# Neural-network predictions for possibly hypothetical materials (not simulated directly)

[ML-r2SCAN] AgTiVO5 (Pna21) (remark: without LO-TO splitting): ω_max(Γ) = 966 cm⁻¹